Learned estimates of DFT results for known or invented materials:

Ca$_{3}$O$_{9}$Tm$_{4}$ (R32) | ML-DFT (r2SCAN) (remark: without LO-TO splitting) | highest-frequency Γ mode without LO–TO splitting: 674 cm-1
BaNa$_{2}$O$_{12}$V$_{4}$ (P4/nbm) | ML-DFT (r2SCAN) (remark: without LO-TO splitting) | highest-frequency Γ mode without LO–TO splitting: 996 cm-1
Ac$_{4}$Ba$_{3}$O$_{9}$ (R3) | ML-DFT (r2SCAN) (remark: without LO-TO splitting) | highest-frequency Γ mode without LO–TO splitting: 549 cm-1
KAl4InIrS9 (C2/c) | ML-HSE06+D3 (remark: without LO-TO splitting) | highest-frequency Γ mode without LO–TO splitting: 532 cm-1
W9Se11 (P63/m) | ML-DFT (r2SCAN) (remark: without LO-TO splitting) | highest-frequency Γ mode without LO–TO splitting: 276 cm-1
Br$_{2}$C$_{6}$I$_{4}$ (P2$_{1}$/c) | ML-r²SCAN+rVV10 (remark: without LO-TO splitting) | highest-frequency Γ mode without LO–TO splitting: 1375 cm-1
BiHgO$_{3}$ (R3) | ML-DFT (r2SCAN) (remark: without LO-TO splitting) | highest-frequency Γ mode without LO–TO splitting: 551 cm-1
Ca2OCl2 (Ibam) | ML-DFT (r2SCAN) (remark: without LO-TO splitting) | highest-frequency Γ mode without LO–TO splitting: 507 cm-1
Ni$_{2}$O$_{8}$SrV$_{2}$ (R-3) | ML-PBEsol+U (remark: without LO-TO splitting) | highest-frequency Γ mode without LO–TO splitting: 926 cm-1
AlSbO$_{4}$ (aluminum antimonate) (P2$_{1}$/c) | ML-r²SCAN+U (remark: without LO-TO splitting) | highest-frequency Γ mode without LO–TO splitting: 829 cm-1
MgSb$_{2}$F$_{12}$ (magnesium hexafluoroantimonate) (P-1) | ML-r²SCAN+rVV10 (remark: without LO-TO splitting) | highest-frequency Γ mode without LO–TO splitting: 709 cm-1
ordered RbSn$_{0.5}$Si$_{0.5}$TeSe (Fmm2) | ML-r²SCANh (remark: without LO-TO splitting) | highest-frequency Γ mode without LO–TO splitting: 416 cm-1
S$_{4}$Tl$_{4}$Zr (P-1) | ML-r²SCAN+rVV10 (remark: without LO-TO splitting) | highest-frequency Γ mode without LO–TO splitting: 355 cm-1
NiP2O7 (R-3) | ML-r²SCAN+U (remark: without LO-TO splitting) | highest-frequency Γ mode without LO–TO splitting: 1154 cm-1
C$_{10}$H$_{12}$N$_{4}$O (P2/c) | ML-DFT (r2SCAN) (remark: without LO-TO splitting) | highest-frequency Γ mode without LO–TO splitting: 3314 cm-1
GeMg$_{3}$P$_{18}$Te$_{3}$ (Pmc2$_{1}$) | ML-r²SCAN+rVV10 (remark: without LO-TO splitting) | highest-frequency Γ mode without LO–TO splitting: 482 cm-1
Ag$_{4}$Au$_{3}$CsIn$_{2}$S$_{12}$Tl$_{2}$ (P-3m1) | ML-r²SCAN+rVV10 (remark: without LO-TO splitting) | highest-frequency Γ mode without LO–TO splitting: 362 cm-1
AlCrIn$_{2}$O$_{6}$ (P2$_{1}$/c) | ML-r²SCAN+U (remark: without LO-TO splitting) | highest-frequency Γ mode without LO–TO splitting: 719 cm-1
AlB$_{3}$Nb$_{9}$SiTi (I-4m2) | ML-DFT (r2SCAN) (remark: without LO-TO splitting) | highest-frequency Γ mode without LO–TO splitting: 578 cm-1
CdIn$_{4}$S$_{3}$Se$_{4}$ (R-3m) | ML-r²SCAN+rVV10 (remark: without LO-TO splitting) | highest-frequency Γ mode without LO–TO splitting: 292 cm-1
U3Sb3PtSe13S (P3m1) | ML-DFT (r2SCAN) (remark: without LO-TO splitting) | highest-frequency Γ mode without LO–TO splitting: 280 cm-1
Li$_{4}$SiO$_{4}$ (lithium orthosilicate) (P-1) | ML-DFT (r2SCAN) (remark: without LO-TO splitting) | highest-frequency Γ mode without LO–TO splitting: 961 cm-1
F$_{4}$HORbTe (P2$_{1}$) | ML-DFT (r2SCAN) (remark: without LO-TO splitting) | highest-frequency Γ mode without LO–TO splitting: 3447 cm-1
AgGaO2 (R-3m) | ML-DFT (r2SCAN) (remark: without LO-TO splitting) | highest-frequency Γ mode without LO–TO splitting: 673 cm-1
CNRb (Pmmn) | ML-DFT (r2SCAN) (remark: without LO-TO splitting) | highest-frequency Γ mode without LO–TO splitting: 2164 cm-1
GeNiP$_{3}$Si (Cm) | ML-DFT (r2SCAN) (remark: without LO-TO splitting) | highest-frequency Γ mode without LO–TO splitting: 497 cm-1
AsBa$_{3}$S$_{7}$Tl (R3m) | ML-r²SCAN+rVV10 (remark: without LO-TO splitting) | highest-frequency Γ mode without LO–TO splitting: 423 cm-1
Cu$_{2}$GeN$_{2}$S$_{2}$Zn (C2) | ML-DFT (r2SCAN) (remark: without LO-TO splitting) | highest-frequency Γ mode without LO–TO splitting: 667 cm-1
H$_{12}$SSeSi$_{4}$ (Cc) | ML-r²SCAN+rVV10 (remark: without LO-TO splitting) | highest-frequency Γ mode without LO–TO splitting: 2223 cm-1
As$_{2}$Se$_{5}$ (arsenic pentaselenide) (I2$_{1}$3) | ML-r²SCAN+rVV10 (remark: without LO-TO splitting) | highest-frequency Γ mode without LO–TO splitting: 300 cm-1
LiO$_{6}$Ra$_{3}$Rh (R-3c) | ML-PBEsol+U (remark: without LO-TO splitting) | highest-frequency Γ mode without LO–TO splitting: 588 cm-1
GeLi$_{2}$MnO$_{4}$ (Pc) | ML-DFT (r2SCAN) (remark: without LO-TO splitting) | highest-frequency Γ mode without LO–TO splitting: 741 cm-1